The tabulated ML-estimated lattice parameter a of Ce10Al5Br4 (I4/mcm, No. 140) is 0.77 nm.
Q: What is the ML-estimated lattice constant a of ZnGa2H8O8 (P3_121, No. 152)?
A: 7.31 Å.
The room-temperature ML-estimated lattice constant a of Rb2NaInBr6 [Fm-3m, No. 225] comes to 11.46 Å.
A: CaZnSi (P6_3mc, No. 186) has an ML-estimated lattice parameter a of 4.682 Å.
Typical value at room temperature, ML-estimated lattice constant a of KNbNiF6 (P4_2/mnm, No. 136): 6.90 Å
Note that the room-temperature ML-estimated a lattice parameter of P63/mmc YSc3C3 is 5.66 Å.
In addition, the ML-estimated a-axis lattice constant of LiMnBP2O11 (P6_1, No. 169) is 8.13 Å.
ML-estimated lattice constant a of GaBBi2 (R3m, No. 160) is 5.22 Å at RT.
# ML-estimated lattice constant a of PbBi0.42Sb1.58Te4 (R-3m, No. 166): 0.441 nm
CrSiRh2 (Fm-3m, No. 225) datasheet
ML-estimated lattice parameter a (typ.): 5.448 Angstrom